Nb2(PO4)3 in Pbcn by ML-r2SCAN meta-GGA => Drude plasma frequency 0.9 eV